Estimated by a model fitted to DFT

Crystal & Method & Remark & W_sep [J/m²] \\
\hline
magnesium (0001) on ceria (110) & estimated r2SCAN+rVV10 & this method failed a lab check: a work of adhesion's change between two substrates & 1.8 \\
Pm-3n Nb3Te(100) on P-42m AgIn5Se8(001) & estimated r2SCAN+rVV10 & this method failed a lab check: work of separation & 2.3 \\